Approximate values from a learned model:

Task: estimate the ML-r²SCAN+rVV10 result for Ba4Hf2Al4Ni2Ir3Os (space group P4mm).
Answer: K_0 44 GPa

Q: What does ML-r²SCAN+rVV10 give for Si16O31 (space group C2)?
A: The static k value is 4.4.

Task: estimate the ML-r²SCAN+rVV10 result for MAX-phase Zr₂InN (0001) grown on orthorhombic Al₄CO₄ (010) (remark: this method failed a lab check).
Answer: work of separation per unit area 2.2 J/m²

Q: What does ML-r²SCAN give for F₅La₃O₂ (space group Pnma) (remark: without LO-TO splitting)?
A: The highest-frequency Γ mode without LO–TO splitting is 520 1/cm.

Task: estimate the ML-r²SCAN result for O₃ScSr₂ (space group I4mm).
Answer: orientation-averaged linear expansion coefficient α(300 K) 13 10⁻⁶/K

Q: What does ML-r²SCAN give for the crystalline BeC/HfO₂ interface (remark: a learned potential made the glass)?
A: The unrelaxed W_ad is 2.8 J/m².

Task: estimate the ML-HSE result for a Cd-site vacancy (V_{Cd}) in ordered CdSe₀.₈₇₅S₀.₁₂₅ (space group F4̄3m) (remark: further charges may be stable).
Answer: trap level E_t − E_v (−/0) 0.7 eV

Task: estimate the ML-r²SCAN result for a film of Ni₂In on diamond (111).
Answer: areal energy density of the interface 3.2 J/m²

Q: What does ML-r²SCAN give for Gd2W3O12 (space group R-3c)?
A: The estimated E_g is 5.1 eV.

Q: What does ML-r²SCAN give for Ba₂F₆Pb (space group P2₁/c)?
A: The m_e* is 1.6 m_e.

Task: estimate the ML-r²SCAN+rVV10 with HSE06 band edges result for ML GaTe supported on Ag (110) (remark: this method failed a lab check).
Answer: n-type barrier height 0.4 eV

Task: estimate the ML-r²SCAN result for glassy Se₈₀Sn₁₁S₉ (remark: a learned potential made the glass).
Answer: ε_s 9

Task: estimate the ML-r²SCAN result for Co3Pd (space group P63/mmc) (remark: without LO-TO splitting).
Answer: highest-frequency Γ mode without LO–TO splitting 272 1/cm

Q: What does ML-PBEsol + SOC give for GaLu₇Ni₂₁Rh₃ (space group Pmm2)?
A: The room-temperature resistivity is 43 μΩ cm.

Q: What does ML-r²SCAN+rVV10 with HSE06 band edges give for C2/m As2Te3(201) on Pnma Sb2S3(100)?
A: The valence band lineup (As₂Te₃ measured from Sb₂S₃) is 0.7 eV.

Q: What does ML-r²SCAN give for glassy Al₂O₃–SiO₂–CaO (38.9 mol% Al₂O₃, 41.7 mol% SiO₂, 19.4 mol% CaO) (remark: a learned potential made the glass)?
A: The ε_s is 7.4.

Task: estimate the ML-HSE result for substitutional As on the Sn site (As_{Sn}) in Cu₂S₃SeSnZn (space group P1) (remark: further charges may be stable).
Answer: trap level E_t − E_v (0/+) 0.7 eV

Q: What does ML-r²SCAN+U give for Ni2MnGeO6 (space group P1)?
A: The valence-band hole effective mass is 4 m_e.

Q: What does ML-HSE give for Li9MgIrAu7In6 (space group P2)?
A: The estimated E_g is 0.0 eV.

Task: estimate the ML-r²SCAN result for amorphous Ge80Ta20 oxynitride with 32% N (remark: a learned potential made the glass).
Answer: E_form -1.7 eV/atom

Q: What does ML-r²SCAN+rVV10 with HSE06 band edges give for rock-salt HoN (100) with a zinc-blende ZnTe (110) overlayer, fit 2 (remark: 4f levels left out)?
A: The valence band lineup (ZnTe measured from HoN) is -0.1 eV.

Q: What does ML-r²SCAN give for amorphous SiO2/HfO2 with an oxide layer of 75% Ta and 25% La (remark: a learned potential made the glass; this method failed a lab check; the HfO2 is largely crystalline)?
A: The gate threshold voltage shift is -0.26 V.

Task: estimate the ML-r²SCAN result for BaNi₆Rh₇Sn (space group I4̄m2).
Answer: shear modulus μ 66 GPa

Q: What does ML-r²SCAN+rVV10 with HSE06 band edges give for AgMg (110) bonded to β-gallia-structured Al₂O₃ (100)?
A: The n-type barrier height is 1.9 eV.